# Estimates from a network trained on simulations for known or invented materials

Calculations on Sc4Bi3S (R-3m) with ML-r²SCAN+rVV10 yield a Young's modulus (Y) of 104 GPa.